Approximate values: calculated results with some random noise added.

Applied to the complex formed by an As dopant on a Si site and a P dopant on a C site in 4H-SiC (P6_3mc, No. 186) (remark: As_Si–P_C(0) can rearrange into a lower defect), approximate HSE06 hybrid DFT gives the metastable E_CBM - E(+/0) as 1.14 eV.
We report the approximate HSE06 hybrid DFT E_CBM - E(0/2-) for the complex formed by a Ge dopant on an Al site and H in an interstitial position in AlN as about 0.9 eV.
Approximate r2SCAN meta-GGA puts the grain-boundary segregation free energy ΔG_seg for Sr solute in W at 850 K at -2.74 eV.
Entry for Al on Sn's site next to Zn on Sn's site in rutile SnO2 (P42/mnm) (remark: the host may rearrange around Al_Sn–Zn_Sn(-1)): approximate HSE06 hybrid DFT E(-/2-) - E_VBM = 0.9 eV.
Within approximate r2SCAN+rVV10 with HSE06 band edges, the band offset VBM(ZnTe) − VBM(TlBr) for the cubic ZnTe(110)/cubic TlBr(100) heterojunction comes to about -0.4 eV.
If you need the dopant–vacancy binding energy (positive for a bound pair) for the Ag–vacancy pair moving on the Mo sublattice in Mo, approximate r2SCAN meta-GGA gives about 0.53 eV.
Method: approximate r2SCAN+rVV10 with HSE06 band edges; property: band offset VBM(MoSi2N4) − VBM(GeH); structure: GeH on MoSi2N4 (remark: this method failed a lab check: barrier for holes); value: -0.91 eV.
The predicted diffusion activation energy for Mn migration by the vacancy mechanism in Nb (Im-3m, bcc, on Nb's site, paired with a vacancy of Nb), using approximate r2SCAN meta-GGA, is 3.3 eV.
The value we adopt for the approximate HSE06 hybrid DFT association energy (Fermi level at the host's own trapped hole's level, energy cost of separating the pair) of the complex formed by a W dopant on a Hf site and a Zr vacancy defect in ordered Hf0.5Zr0.5O2 (Pc, No. 7, atomically ordered alloy) (remark: the host may rearrange around W_Hf–v_Zr(+1); v_Zr(0) can rearrange into a lower defect; the host may rearrange around v_Zr(0); v_Zr can rearrange into a lower defect; a level of W_Hf–v_Zr may be missing) is about -0.62 eV.
Estimated metastable E(0/-) - E_VBM for the complex formed by a La dopant on a Hf site and an Y dopant on a Hf site in ordered Hf0.5Zr0.5O2 (Pc, No. 7, atomically ordered alloy) (approximate HSE06 hybrid DFT): about 1.2 eV.
Approximate r2SCAN meta-GGA | Hf diffusing interstitially in ordered zinc-blende In0.5Ga0.5As (2+ charge state) | energy barrier for migration within the (0 0 1) plane | 0.87 eV
For the complex formed by a Mg dopant on a B site and a N antisite on the B site in h-BN (remark: Mg_B–N_B(-2) has rearranged away from the named sites; some electrons of Mg_B–N_B(-2) may be the host's own; the host may rearrange around Mg_B–N_B(-2)), we find the approximate HSE06 hybrid DFT E(-/2-) - E_VBM to be about 4.8 eV.
Here the diffusion activation energy for the Re–vacancy pair moving on the Au sublattice in Au is given by approximate r2SCAN meta-GGA as about 1.11 eV.
Next is Cl as an interstitial at the interface of Si0.75Ge0.25 on Si(110) (1.19×10¹⁴ per cm²) (remark: the alloy is an ordered stand-in), where approximate r2SCAN meta-GGA puts the segregation energy relative to bulk silicon at about -0.09 eV.
The association energy (neutral pair from neutral constituents, energy cost of separating the pair) obtained with approximate HSE06 hybrid DFT for the complex formed by a N dopant on an O site and Cu in an interstitial position in alpha-Al2O3 is about 5.8 eV.
The approximate r2SCAN+rVV10 with HSE06 band edges prediction for the band offset CBM(BaTiO3) − CBM(Dy2O2Te) of the rhombohedral BaTiO3(11-20)/tetragonal Dy2O2Te(103) heterojunction (remark: 4f levels left out) is about -0.25 eV.
As for the LaAl0.25Sc0.75O3/CaZrO3 heterojunction (substrate: CaZrO3(001)), the band offset VBM(LaAl0.25Sc0.75O3) − VBM(CaZrO3) with approximate dielectric-dependent hybrid with spin–orbit coupling comes out at 0.42 eV.
